Estimates from a network trained on simulations for materials that may not exist (not first-principles results).

## OsZr on amorphous ZrO2 with 7 O/nm² between them
ML-r²SCAN results
remark: a learned potential made the glass
unrelaxed work of separation: 3.4 J/m²

## Os3Ti/a-Al2O3 interface, with 7 interfacial O atoms per nm²
ML-r²SCAN results
remark: a learned potential made the glass
unrelaxed work of separation: 2.4 J/m²

## largely disordered Sc3Ir/a-Al2O3 interface
ML-r²SCAN results
remark: a learned potential made the glass
unrelaxed work of separation: 4.3 J/m²

## Bi3Pt on amorphous HfO2 with 2 O/nm² between them
ML-r²SCAN results
remark: a learned potential made the glass
unrelaxed work of separation: 1.2 J/m²

## crystalline Ta3NbN4/a-HfO2 interface
ML-r²SCAN results
remark: a learned potential made the glass
unrelaxed work of separation: 1.4 J/m²

## Bi3Zr/a-SiO2 interface
ML-r²SCAN results
remark: a learned potential made the glass
unrelaxed work of separation: 0.0 J/m²

## crystalline HfTaN2 on amorphous Al2O3 with 4.5 O/nm² between them
ML-r²SCAN results
remark: a learned potential made the glass
unrelaxed work of separation: 4.5 J/m²

## WV on amorphous ZrO2
ML-r²SCAN results
remark: a learned potential made the glass
unrelaxed work of separation: 3.5 J/m²

## NiZr/a-HfO2 interface
ML-r²SCAN results
remark: a learned potential made the glass
unrelaxed work of separation: 3.3 J/m²

## Ru3Cr/a-ZrO2 interface
ML-r²SCAN results
remark: a learned potential made the glass
unrelaxed work of separation: 2.3 J/m²

## BiSr on amorphous ZrO2
ML-r²SCAN results
remark: a learned potential made the glass
unrelaxed work of separation: 1.9 J/m²

## PtW on amorphous HfO2
ML-r²SCAN results
remark: a learned potential made the glass
unrelaxed work of separation: 2.4 J/m²

## largely disordered Ta3Mo/a-HfO2 interface, with 4.5 interfacial O atoms per nm²
ML-r²SCAN results
remark: a learned potential made the glass
unrelaxed work of separation: 3.3 J/m²

## crystalline CrMo/a-HfO2 interface
ML-r²SCAN results
remark: a learned potential made the glass
unrelaxed work of separation: 2.7 J/m²

## Ag3Fe/a-Al2O3 interface
ML-r²SCAN results
remark: a learned potential made the glass
unrelaxed work of separation: 0.6 J/m²

## Cu3Be/a-ZrO2 interface
ML-r²SCAN results
remark: a learned potential made the glass
unrelaxed work of separation: 1.9 J/m²

## Pd3Mn/a-Al2O3 interface
ML-r²SCAN results
remark: a learned potential made the glass
unrelaxed work of separation: 1.1 J/m²

## Ca3Ti/a-ZrO2 interface
ML-r²SCAN results
remark: a learned potential made the glass
unrelaxed work of separation: 3.7 J/m²

## ZrBa on amorphous SiO2
ML-r²SCAN results
remark: a learned potential made the glass
unrelaxed work of separation: 2.6 J/m²

## largely disordered SrZr on amorphous ZrO2
ML-r²SCAN results
remark: a learned potential made the glass
unrelaxed work of separation: 3.9 J/m²

## crystalline MoTaC2/a-Al2O3 interface
ML-r²SCAN results
remark: a learned potential made the glass
unrelaxed work of separation: 1.2 J/m²

## CdTa on amorphous Al2O3
ML-r²SCAN results
remark: a learned potential made the glass
unrelaxed work of separation: 0.7 J/m²

## Pt3La/a-Al2O3 interface, with 2 interfacial O atoms per nm²
ML-r²SCAN results
remark: a learned potential made the glass
unrelaxed work of separation: 2.4 J/m²

## crystalline VW/a-SiO2 interface
ML-r²SCAN results
remark: a learned potential made the glass
unrelaxed work of separation: 2.3 J/m²